The numbers that follow are not calculations or measurements: all are machine-learned estimates of what the specified method would give. Some random noise has been added.

For reference, the ML-predicted r2SCAN+rVV10 interfacial work of separation (both surfaces relaxed, impurity retained by the one that binds it more strongly) for Sn(100)/rock salt-type NbC(001) with 10.9 atoms/nm² of H between film and substrate (remark: this method has passed no lab check, and failed one on pairs that react) is about 0.97 J/m2.
If you need the relaxed separation work (lower of the values for leaving the impurity on the film or on the substrate) for TaSi2(10-11) (C40 structure) covered first with 12.9 atoms/nm² of O and then with Sb(0001) (remark: not checked against measurements), ML-predicted r2SCAN gives 0.0 J/m2.
This section concerns W-ended tungsten carbide-type WC(0001) coated with Sr(111), with Ti at 8.5 atoms per nm² at the boundary (remark: not checked against measurements), whose relaxed work of separation in ML-predicted r2SCAN is 1.2 J/m2.
For reference, the ML-predicted r2SCAN work of separation (relaxed, with the impurity staying on whichever surface gives the lower energy) for a film of Cu(111) on ilmenite-type ZnTiO3(0001) with F at 0.23 monolayer coverage at the interface (remark: not checked against measurements) is 0.2 J/m2.
For the relaxed separation work (lower of the values for leaving the impurity on the film or on the substrate) for an interface holding 1.1e15 S atoms per square centimetre between Ag(111) and rutile-type GeO2(101) (remark: not checked against measurements), the ML-predicted r2SCAN value is 0.0 J/m².
Modelling the Li(110)/Si3N4(0001) (α-silicon nitride structure) boundary decorated with 8.7e14 S atoms per square centimetre (remark: this method failed its lab check) with ML-predicted r2SCAN+rVV10, one finds that the relaxed film-substrate work of separation is 1.3 J/m².
Based on ML-predicted r2SCAN+rVV10, the relaxed work of adhesion for Sb(0001) in contact with ilmenite-type MgTiO3(10-14) across an interface containing 5.3e14 B atoms per square centimetre (remark: this method failed a lab check: a work of adhesion's change between two substrates) is estimated at 0.60 J/m2.
For the work of separation (relaxed, with the impurity staying on whichever surface gives the lower energy) of KCl(001) (rock salt structure) covered first with 5.1e14 atoms/cm² of Si and then with Ir(111) (remark: this method failed a lab check: a work of adhesion's change between two substrates), ML-predicted r2SCAN+rVV10 yields 0.3 J/m².
The ML-predicted r2SCAN relaxed adhesion energy (work per area to split the interface, minimized over which surface keeps the impurity) for the V(110)/rhombohedral oxyfluoride-type YOF(0001) interface after the addition of 14.1 S atoms per square nanometre (remark: not checked against measurements) is 0.2 J/m2.
With ML-predicted r2SCAN+rVV10, the relaxed work of adhesion for the Au(111)-on-wurtzite-type BeO(11-20) interface carrying S at an areal density of 3.9 nm^-2 (remark: this method failed a lab check: a work of adhesion's change between two substrates) is 0.5 J/m².
System: the interface between CuPd(110) and rutile-type IrO2(100) containing 0.15 ML of H (remark: this method has passed no lab check, and failed one on pairs that react); functional: ML-predicted r2SCAN+rVV10; work of separation: 2.2 J/m².
Our ML-predicted r2SCAN estimate of the relaxed film-substrate work of separation for Co(0001) deposited over F at a coverage of 1/2 ML on baddeleyite-type ZrO2(001) (remark: not checked against measurements) is about 1.1 J/m2.
With the ML-predicted r2SCAN+rVV10 functional, the relaxed separation work (lower of the values for leaving the impurity on the film or on the substrate) for the Ga(010)-on-ζ-Fe2N-type W2C(111) interface carrying 12.2 Mn atoms per square nanometre (remark: this method has passed no lab check, and failed one on pairs that react) works out to about 4.36 J/m2.
Next is Nb(110) on MgO(001) (rock salt structure) with S at a coverage of 0.44 ML trapped beneath the film (remark: this method failed a lab check: a work of adhesion's change between two substrates), where ML-predicted r2SCAN+rVV10 puts the work of separation (relaxed separated slabs minus the joined interface, per unit area, with the impurity on its preferred side) at 0.7 J/m².
